# Output of a DFT surrogate for known or invented materials (not calculations)

[ML-DD-RSH-CAM with spin-orbit coupling] Ba2CdUS6 (space group C2/m, no. 12): estimated energy gap = 2.16 eV
[ML-HSE] CsK2F3 (space group P-3m1, no. 164): estimated energy gap = 7.78 eV
[ML-HSE] Ag2ZnCoF6 (space group P21/c): estimated energy gap = 3.19 eV
[ML-HSE] BiK3Li12Se8 (space group Pm, no. 6): estimated energy gap = 1.22 eV